Rough figures, taken from calculations and perturbed at random

With approximate DFT-HSE06, we obtain for Zn-site Ga paired with O-site S in ZnO a binding energy (Fermi energy at the conduction band edge, positive if bound) of -0.49 eV.

Calculations on Te on Si's site next to Te on Si's site in diamond cubic Si [Fd-3m] with approximate DFT-HSE06 yield a binding energy (neutral defects, positive if bound) of 1.32 eV.

Calculations on In-site Mg paired with an O-site vacancy in bixbyite In2O3 [#206] with approximate DFT-HSE06 yield a binding energy (Mg_In^{1-} + V_O^{2+} ⇌ (Mg_In-V_O)^{1+}, positive if bound) of 0.62 eV.

Calculations on an O-site vacancy paired with an O-site vacancy in bromellite (BeO) with approximate DFT-HSE06 yield a binding energy (V_O^{0} + V_O^{1+} ⇌ (V_O-V_O)^{1+}, positive if bound) of 0.64 eV.

With approximate DFT-r2SCAN, we obtain for Ga migration by the vacancy mechanism in TiO2 [I41/amd] (anatase, on Ti's site, paired with a vacancy of Ti, charge -5) (remark: The guest and the vacancy have formal charges of one sign, so they may repel, and be kept together only by the definition) a migration energy barrier along the [0 1 0] direction of 2.51 eV.

With approximate DFT-HSE06, we obtain for Mn hopping between interstitial positions in ZnTe (2+ charge state, unpaired electrons: 5) a 3D migration energy barrier Em of 0.44 eV.

With approximate DFT-HSE06, we obtain for O-site F paired with Al-site Hf in alpha-Al2O3 (remark: some electrons of F_O–Hf_Al(-3) may be the host's own; some electrons of Hf_Al(-2) may be the host's own) a binding energy (F_O^{1-} + Hf_Al^{2-} ⇌ (F_O-Hf_Al)^{3-}, positive if bound) of 3.04 eV.

Calculations on O-site F paired with Hf-site W in ordered Hf0.5Zr0.5O2 [#7] (an ordered alloy) with approximate DFT-HSE06 yield a binding energy (F_O^{1+} + W_Hf^{2-} ⇌ (F_O-W_Hf)^{1-}, positive if bound) of 0.66 eV.

Calculations on a S-site vacancy paired with a W-site vacancy in tungstenite (WS2) [#194] with approximate DFT-HSE06 yield a binding energy (V_S^{0} + V_W^{0} ⇌ (V_S-V_W)^{0}, positive if bound) of 1.76 eV.

With approximate DFT-HSE06, we obtain for Ga-site B paired with N-site C in GaN a binding energy (B_Ga^{0} + C_N^{1-} ⇌ (B_Ga-C_N)^{1-}, positive if bound) of 0.49 eV.

Calculations on Si-site B paired with a H interstitial in alpha-quartz SiO2 [#154] with approximate DFT-HSE06 (remark: B_Si–H_i(-2) is lower with its parts further apart; the host may rearrange around B_Si–H_i(-2)) yield a (0/2−) CTL above the VBM of 7.16 eV.

Calculations on Sb hopping between interstitial positions in SnO2 [#136] (rutile, 5+ charge state) with approximate DFT-HSE06 (remark: In r2SCAN a form with the displaced host atom further from the guest, or the host further rearranged, lies up to 0.4 eV below the lowest compact form) yield a migration energy barrier along the [0 0 1] direction of 1.53 eV.

Calculations on Hf-site Sr paired with Hf-site Ta in HfO2 [#29] with approximate DFT-HSE06 (remark: the host may rearrange around Sr_Hf–Ta_Hf(+1)) yield a binding energy (Sr_Hf^{0} + Ta_Hf^{1+} ⇌ (Sr_Hf-Ta_Hf)^{1+}, positive if bound) of 0.41 eV.

Calculations on B-site Be paired with a B-site vacancy in c-BN with approximate DFT-HSE06 (remark: Be_B–v_B can rearrange into a lower defect) yield a binding energy (neutral defects, positive if bound) of 0.91 eV.

Calculations on O-site F paired with Sn-site Ga in α-SnO [#129] with approximate DFT-HSE06 yield a (2+/0) CTL above the VBM of 0.64 eV.

With approximate DFT-HSE06, we obtain for Ga on As's site next to Se on As's site in zinc-blende GaAs [F-43m] a binding energy (Ga_As^{2-} + Se_As^{1+} ⇌ (Ga_As-Se_As)^{1-}, positive if bound) of 1.01 eV.